Estimated by a model fitted to DFT

estimated r²SCAN+rVV10 predicts that the cubic FeCo(110)/orthorhombic CaB2O4(001) interface (remark: this method failed a lab check: work of separation) has a work of separation of 0.8 J/m².
estimated r²SCAN+rVV10 gives the SrHfO3(001) (orthorhombic perovskite type)–Ga(010) interface (remark: this method failed a lab check: a work of adhesion's change between two substrates) a work of separation of 1.2 J/m².
estimated r²SCAN+rVV10 predicts that the TiSi-terminated Ti5Si3(10−11) (Mn5Si3 type)–Ta(110) interface (remark: this method has passed no lab check, and failed one on pairs that react) has a work of separation of 4 J/m².
estimated r²SCAN+rVV10 predicts that the TiSi2(010) [Cmcm]/SnSe(100) [Pnma] interface (remark: this method failed a lab check: work of separation) has a work of separation of 1.5 J/m².
estimated r²SCAN+rVV10 predicts that Cmcm ZrSi2(001) on P4/mmm TiAl(110) has a work of separation of 2.8 J/m².
estimated r²SCAN+rVV10 gives the tetragonal BaS3(100)/trigonal Pr2O2S(0001) interface a work of separation of 0.7 J/m².
estimated r²SCAN+rVV10 gives the monoclinic MnPS3(001)/rhombohedral CdCl2(0001) interface a work of separation of 0.2 J/m².
estimated r²SCAN+rVV10 gives the 3C-Ag(100)/tetragonal SnO2(100) interface (remark: this method failed a lab check: work of separation) a work of separation of 0.9 J/m².
estimated r²SCAN+rVV10 predicts that I-42d CuGaSe2(110) on Pm-3m Rb3AuO(110) has a work of separation of 0.4 J/m².
estimated r²SCAN+rVV10 predicts that the cubic ScSb(100)/face-centered cubic Al(111) interface has a work of separation of 1.1 J/m².
estimated r²SCAN+rVV10 predicts that the hexagonal HfB2(10-11)/rhombohedral Al4C3(0001) interface (remark: this method failed a lab check: work of separation) has a work of separation of 1.8 J/m².
estimated r²SCAN+rVV10 predicts that the hexagonal ZnO(11-20)/corundum-type Cr2O3(01-12) interface has a work of separation of 2.8 J/m².
estimated r²SCAN+rVV10 predicts that I-42m V3S(110) on C2/m Ti8Se3(20-1) has a work of separation of 3.8 J/m².
estimated r²SCAN+rVV10 gives the MAX-phase V2GaC(0001)/β-Co(100) interface a work of separation of 5.6 J/m².
estimated r²SCAN+rVV10 gives the tetragonal Sn(100)/orthorhombic LaRhO3(001) interface (remark: this method failed a lab check: work of separation) a work of separation of 1.8 J/m².
estimated r²SCAN+rVV10 predicts that the face-centered cubic Al(100)/tetragonal Zr3Te(110) interface has a work of separation of 3.6 J/m².